Surrogate-model predictions

When the complex formed by a zinc-for-germanium substitution and a gallium-for-germanium substitution in hexagonal GeO$_{2}$ is calculated with surrogate HSE06, the binding energy of the complex for neutral defects (positive if bound) is 1.15 eV.